{"formula": "glassy As₁₄Si₄₄S₄₂", "xc": "ML-r2SCAN", "remark": "a learned potential made the glass", "total dielectric constant (electronic + ionic)": 7.43}
{"formula": "melt-quenched amorphous Ta₉₃C₇ (density 2.326 g/cm³)", "xc": "ML-r2SCAN", "remark": "a learned potential made the glass", "total dielectric constant (electronic + ionic)": 17.4}